Output of a DFT surrogate for known or invented materials (not simulated directly)

## film of HfNi2Si2 on diamond(110)
ML-r2SCAN with HSE06 band edges results
remark: this method failed a lab check
barrier height ΦBn: 4.38 eV

## film of Ag(111) on YF3(111) (β-YF3 type)
ML-r2SCAN+rVV10 with HSE06 band edges results
barrier height ΦBn: 4.26 eV

## (SiO2)0.864(Ta2O5)0.136 glass
ML-r2SCAN meta-GGA results
remark: a learned potential made the glass
formation energy per atom: -2.93 eV per atom

## rhombohedral cesium dichlorobromide (CsBrCl2) (space group R-3m)
ML-r2SCAN+rVV10 results
valence-band hole effective mass: 2.58 m0